Surrogate-model predictions for known or invented materials.

Compound  Space group  Method  R2SCAN gap with the coupling [eV]
ZnAlPS  Pmn21  ML-r2SCAN+SOC  2.56
InRhBr6  C2  ML-r2SCAN+SOC  1.80
Zn2AuInS4  I-42m, no. 121  ML-r2SCAN+SOC  0.90
Fr2HgBr2F2  P4_2/ncm, no. 138  ML-r2SCAN+SOC  2.21
Sr3MgSn2  Ibam, no. 72  ML-r2SCAN+SOC  0.37
InSeF  P2_1/c, no. 14  ML-r2SCAN+SOC  1.85
Lu2Mo4O15  P2_1/c, no. 14  ML-r2SCAN+SOC  3.72
Ba4PdGe2O10  Cmce, no. 64  ML-r2SCAN+SOC  2.06
Cd2TeS  P-4m2, no. 115  ML-r2SCAN+SOC  0.76
Ba2SbAt  R-3m  ML-r2SCAN+SOC  1.08
Lu2Zn2O5  P2_1/c, no. 14  ML-r2SCAN+SOC  2.64
La3GaAgSeO8  R3, no. 146  ML-r2SCAN+SOC  0.89